Estimates from a network trained on simulations for materials that may not exist.

We ran ML-r²SCAN with HSE06 band edges on W on Nb's site in Ca5Nb4O15 [P-3m1] (remark: further charges may be stable) and found that its acceptor ionization energy (-/0) is 4.1 eV.
We ran ML-r²SCAN with HSE06's shift on amorphous aluminum barium silicon boron oxynitride (Ba/(Al+Ba+Si+B) = 0.26, Si/(Al+Ba+Si+B) = 0.24, B/(Al+Ba+Si+B) = 0.14, N/(N+O) = 0.16) (remark: a learned potential made the glass; this method failed a lab check) and found that its estimated Tauc optical gap is 5.1 eV.